Estimates, from a fitted model

compound | ML-estimated formation enthalpy [eV/atom]
Sr$_{0.05}$Cu$_{0.95}$AsO$_{5.5}$H$_{4}$: -1.16
Y5Al3: -0.46
Pt$_{2}$Sm$_{2}$O$_{7}$ pyrochlore: -2.20
scandium dioxide: -3.31
NdAgO$_{2}$: -2.37
RuCs$_{2}$O$_{3}$: -1.48
Be4CN4: -0.89
InNa$_{4}$Br$_{3}$O$_{11}$: -0.88
V$_{0.3}$Mo$_{0.7}$O$_{2}$: -2.18
CeNi5Rh3: -0.32
Bi$_{4}$SiTe$_{7}$: -0.19
Ta$_{8}$CaBa$_{3}$Cs$_{2}$O$_{25}$: -3.16
Ga$_{5}$MgP$_{3}$O$_{16}$: -2.50
AlRbSe2: -1.37
In$_{6}$Cu: -0.02
CuV$_{3}$DyO$_{5}$: -2.48
Pb$_{2}$Eu$_{2}$O$_{7}$: -2.19
Cu$_{5}$Te$_{3}$: -0.15
MoIrO$_{4}$: -1.44
NaZnN: -0.23
Si$_{4}$Fe$_{3}$ [#136]: -0.32
In$_{5}$CsO$_{8}$: -1.91
Dy$_{2}$KClO$_{7}$: -2.24
DyCsO$_{2}$: -2.98